Estimates for ideal, clean interfaces

film of GaSb (100) [F-43m] on OsP2 (101) [Pnnm]; estimated r²SCAN+rVV10; W_sep: 1.8 J m-2
film of C (0001) [P6_3/mmc] on ZrCl2 (0001) [R3m]; estimated r²SCAN+rVV10 (remark: this method failed a lab check: work of separation); W_sep: 0.2 J m-2
film of SnWO4 (010) [Pnna] on TiO2 (101) [I4_1/amd]; estimated r²SCAN+rVV10; W_sep: 0.4 J m-2
film of PdCu3 (100) [Pm-3m] on BiGaO3 (001) [Pcca]; estimated r²SCAN+rVV10 (remark: this method failed a lab check: work of separation); W_sep: 1.2 J m-2
film of Ni3B (001) [Pnma] on BaTe2 (112) [I4/mcm]; estimated r²SCAN+rVV10 (remark: this method failed a lab check: work of separation); W_sep: 2 J m-2
film of Co2MnSi (110) [Fm-3m] on ScSi (010) [Cmcm]; estimated r²SCAN+rVV10; W_sep: 2.9 J m-2
MgAl2O4 (001) (spinel structure) with a Pt (001) overlayer; estimated r²SCAN+rVV10 (remark: this method failed a lab check: a work of adhesion's change between two substrates); W_sep: 1.1 J m-2
YTaO4 (−111) (M′-fergusonite structure) with a Re (0001) overlayer; estimated r²SCAN+rVV10 (remark: this method failed a lab check: a work of adhesion's change between two substrates); W_sep: 1.5 J m-2
film of TbN (100) [Fm-3m] on Bi2Se3 (0001) [R-3m]; estimated r²SCAN+rVV10; W_sep: 0.6 J m-2
film of CaTi2O4 (001) [Cmcm] on TeO2 (100) [P4_12_12]; estimated r²SCAN+rVV10 (remark: this method failed a lab check: work of separation); W_sep: 2.3 J m-2
Si-terminated V3Si (111) (A15 structure) with a Zr (0001) overlayer; estimated r²SCAN+rVV10 (remark: this method has passed no lab check, and failed one on pairs that react); W_sep: 4 J m-2
MoSi2 (110) (molybdenum disilicide structure) with a Zr (0001) overlayer; estimated r²SCAN+rVV10 (remark: this method has passed no lab check, and failed one on pairs that react); W_sep: 4 J m-2
P6422 TaSi2(10-10) on I4/mmm Sr4As2O(001); estimated r²SCAN+rVV10 (remark: this method failed a lab check: work of separation); W_sep: 1.7 J m-2
Pm-3m NbIr3(110) on P63/mcm Hf5Si3(10-10); estimated r²SCAN+rVV10; W_sep: 6 J m-2
film of Hf (0001) [P6_3/mmc] on Ta (110) [Im-3m]; estimated r²SCAN+rVV10; W_sep: 4.3 J m-2
film of RuO2 (100) [P4_2/mnm] on CoSi (110) [P2_13]; estimated r²SCAN+rVV10; W_sep: 3.4 J m-2
film of Mg (10-11) [P6_3/mmc] on PtGe2 (010) [Pnnm]; estimated r²SCAN+rVV10; W_sep: 1.9 J m-2
film of CoPt (100) [P4/mmm] on ScSi (001) [Cmcm]; estimated r²SCAN+rVV10; W_sep: 4.1 J m-2
film of Pd (110) [Fm-3m] on TiN (100) [Fm-3m]; estimated r²SCAN+rVV10; W_sep: 2.6 J m-2
film of Fe (110) [Im-3m] on PdSi (111) [Pnma]; estimated r²SCAN+rVV10; W_sep: 4.1 J m-2
film of Ni2In3 (01-11) [P-3m1] on NbTe4 (100) [P4/mcc]; estimated r²SCAN+rVV10; W_sep: 0.9 J m-2
film of NbTe2 (10-1) [C2/m] on BiOF (001) [P4/nmm]; estimated r²SCAN+rVV10 (remark: this method failed a lab check: work of separation); W_sep: 0.2 J m-2
film of Bi2Ir2O7 (111) [Fd-3m] on LuRh2 (100) [Fd-3m]; estimated r²SCAN+rVV10; W_sep: 3.3 J m-2
film of Ti3AlC (100) [Pm-3m] on PtAs2 (100) [Pa-3]; estimated r²SCAN+rVV10 (remark: this method failed a lab check: work of separation); W_sep: 2.7 J m-2
film of TaNi2 (001) [I4/mmm] on ThGe (100) [Fm-3m]; estimated r²SCAN+rVV10; W_sep: 3.5 J m-2
film of TiRe (110) [Pm-3m] on VRh3 (110) [Pm-3m]; estimated r²SCAN+rVV10; W_sep: 5.1 J m-2
N-terminated TaN (0001) (tungsten carbide structure) with a Pt (001) overlayer; estimated r²SCAN+rVV10 (remark: this method has passed no lab check, and failed one on pairs that react); W_sep: 2.8 J m-2
film of Cr3C2 (001) [Pnma] on NiSi (001) [Pnma]; estimated r²SCAN+rVV10; W_sep: 3.9 J m-2
WO3 (010) (monoclinic tungsten trioxide structure) with a Pb (001) overlayer; estimated r²SCAN+rVV10 (remark: this method failed a lab check: a work of adhesion's change between two substrates); W_sep: 0.5 J m-2
film of MoB2 (10-14) [R-3m] on LiZn (100) [Fd-3m]; estimated r²SCAN+rVV10; W_sep: 2.4 J m-2
film of TiB (210) [Pnma] on GeO2 (100) [P4_2/mnm]; estimated r²SCAN+rVV10 (remark: this method failed a lab check: work of separation); W_sep: 2.7 J m-2
Fd-3m LiGa(111) on I4/mmm NbPd3(001); estimated r²SCAN+rVV10; W_sep: 2.5 J m-2